- PtSi2O6 (space group P4_2/mnm): ML-r²SCAN predicted band gap 2.2 eV
- In0.4375Al0.4375Ga0.125P0.625Sb0.375/Al0.625Ga0.375As0.25Sb0.75 on InP(001): ML-HSE06 + spin-orbit coupling (remark: this method failed a lab check) hole barrier from the first layer into the second -0.4 eV
- SrAg3Al2 (space group Pnma): ML-r²SCAN phonon-limited resistivity at 300 K 35 μΩ cm
- SrCaAs2Cl7F7 (space group P2_12_12_1), N substituting for F: ML-r²SCAN with HSE06 band edges (remark: further charges may be stable) transition level above valence band (0/-1) 2.4 eV